B1 Ba1 Na1 S3 (space group No. 12), (13-1) face, from the bulk band edges / ML-r2SCAN+rVV10 / ionisation energy 4.9 eV
RaSc4O7 (space group P63/m), (10-11) surface, from the bulk band edges / ML-r2SCAN+U / ionisation energy 5.3 eV
In2GeSe5 (space group C2221), (010) surface, from the bulk band edges / ML-HSE06 / ionisation energy 6.4 eV
H1 Na1 O9 Si3 Sr2 (space group No. 2), (010) face, from the bulk band edges / ML-r2SCAN / ionisation energy 6.1 eV